compound  theory  remark  n-type Schottky barrier height [eV]
AlSb (001) covered by V2Ga5  ML-r2SCAN with HSE06 band edges  this method failed a lab check  1.02